Estimated by a model fitted to DFT

We ran estimated HSE06 on the Cr_i defect and the O vacancy on neighbouring sites in monoclinic HfO2 (P21/c) (remark: shallow levels aren't counted) and found that its +5/+4 thermodynamic level (from VBM) is 1.54 eV.
When substitutional Ge on the C site and Ag on the C sublattice on neighbouring sites in 4H-SiC is calculated with ML-HSE06 (remark: shallow levels aren't counted), the thermodynamic +2/+1 level above the valence band is 0.34 eV.